Estimates, from a fitted model

For each compound: ML-estimated stiffness coefficient C13 [GPa]; ML-estimated volume per atom [Å³]; ML-estimated formation enthalpy [eV per atom]; ML-estimated thermal conductivity k [W/(cm K)]
BaHg2F4 is 36.3 18.67 -2.46 0.011
NiBrF is 15.6 17.64 -1.42 0.044
Pd2Au is 160 15.42 -0.05 0.79
Mn3.4Ge0.6 is 29.4 12.93 -0.11 0.077
Zn2Co2SiGeO8 is 101 11.04 -2.01 0.024
tetragonal MnH2 (space group P4_2/mnm) is 39.0 7.69 -0.12 0.15
Sr3B2H12O12 is 31.0 9.33 -1.88 0.013
Al8GeC7 is 55 11.49 -0.21 0.12
Pr9Sm2NiP2 is 31.4 29.4 -0.57 0.008
GaSe0.5Te0.5 is 13.3 26.9 -0.68 0.077
Pr2Se0.9S0.1F4 is 51 16.51 -3.87 0.019
Ba3VCoO7 is 61 15.90 -2.72 0.012
ZrSb3 is 43.6 25.0 -0.53 0.11
KLiSeO4 is 19.4 15.48 -1.65 0.016
Ta0.8Nb0.2B1.97 is 213 8.89 -0.68 0.67
Mn2O is 64 11.64 -1.16 0.10
Ca4SbPO is 29.8 23.7 -1.83 0.018
HoHg2Pt3 is 114 18.68 -0.62 0.27
Fe3I2Cl4 is 10.4 25.6 -0.92 0.015
F2 is 2.73 15.15 -0.22 0.023
GdIn7Pt2 is 62 22.6 -0.55 0.25
Zr5B4 is 91 14.51 -0.76 0.27
Cu5SiB2 is 132 10.60 -0.04 0.36
Ti0.94Zr0.06B1.97 is 101 8.73 -1.09 1.0
Ti0.7Nb0.3B1.97 is 115 8.74 -1.02 0.9
VCo2 is 119 11.61 -0.14 0.17
rhombohedral Cr0.9Ga0.1F3 (space group R-3c) is 37.3 11.81 -2.97 0.037
hexagonal RbCuN3 (space group P6_3/mmc) is 10.8 18.81 0.13 0.021